Within ML-HSE06, the magnesium zinc thorium oxide MgZnTh2O6 in R3 is found to have an estimated bandgap of 5.53 eV.